Estimated by a model fitted to DFT

[ML-estimated HSE06] Ga1 In1 O4 Zn1 (P2/m), Ba_Ga-Ag_In pair, ordered alloy structure: binding energy of the complex (neutral defects, > 0 is attractive) = 0.83 eV